* Ca2MgCu2 [P4/mbm], (201) surface: ML-r²SCAN surface energy 0.75 J m-2
* BiSbIrPtO8 [R-3m, rhombohedral]: ML-r2SCAN+rVV10 estimated electronic band gap 0.00 eV
* melt-quenched amorphous Bi0.73Pb0.27O1.365: ML-r2SCAN+rVV10 (remark: a learned potential made the glass) Young's modulus (Y) 32.3 GPa
* GaGeTe [R-3m, rhombohedral], N substituting for Te (N(Te)): ML-r2SCAN+rVV10 with HSE06 band edges (remark: further charges may be stable) acceptor ionization energy (0/-) 0.04 eV